Estimates from a network trained on simulations for real and hypothetical materials (not calculations)

The (001) surface plane of Sr2LuPaO6 (P21/c, monoclinic) (from the bulk band edges) was studied in ML-hybrid DFT (HSE06), where its valence band maximum below the vacuum level equals 5.0 eV.
Within ML-hybrid DFT (HSE06), the (112) surface plane of Li2MgGeS4 (I-42m, tetragonal) (from the bulk band edges) is found to have a valence band maximum below the vacuum level of 7.2 eV.